Surrogate-model predictions

fcc Pt, Zn on the Pt site paired with a Pt vacancy; ML-r2SCAN; diffusion barrier 1.29 eV
monoclinic ZrO2, mobile interstitial Pd carrying total charge +1; ML-r2SCAN; kinetic barrier to long-range diffusion 2.71 eV
SiO2 (P3221), H migration by the interstitial mechanism, α-quartz, charge +1; ML-estimated r2SCAN; kinetic barrier to long-range diffusion 0.46 eV
bixbyite Sc2O3, Sb on interstitial sites, q = -1; ML-r2SCAN; migration enthalpy 1.24 eV
InGaZnO4 (P2/m), Fe on interstitial sites, q = 0, ordered crystalline; ML-r2SCAN; migration barrier 0.51 eV
bixbyite In2O3, Si in interstitial configuration, q = 0; estimated r2SCAN; diffusion barrier 1.5 eV
Cu2O (Pn-3m), migration of interstitial Fe, cuprite, charge +2; ML-predicted r2SCAN; kinetic barrier to long-range diffusion 0.64 eV
diamond, interstitially diffusing Fe, q = +2; ML-r2SCAN; activation energy for migration 2.18 eV
Si, Ni on Si moving with a neighbouring V_Si carrying total charge +1, diamond-cubic; surrogate r2SCAN; migration energy 1.28 eV
In0.5Ga0.5As, with In and Ga in alternate (001) planes (the real alloy is mostly random), Mn interstitial in the +1 charge state; surrogate r2SCAN; rate-limiting migration barrier 0.45 eV
ZnSe (F-43m), C(Se) diffusing via V(Se) carrying total charge 0, zinc-blende; ML-HSE06; migration barrier 2.01 eV
Ti (P63/mmc), Cl migration by the vacancy mechanism, hcp, on Ti's site, paired with a vacancy of Ti; ML-r2SCAN; migration barrier 1.09 eV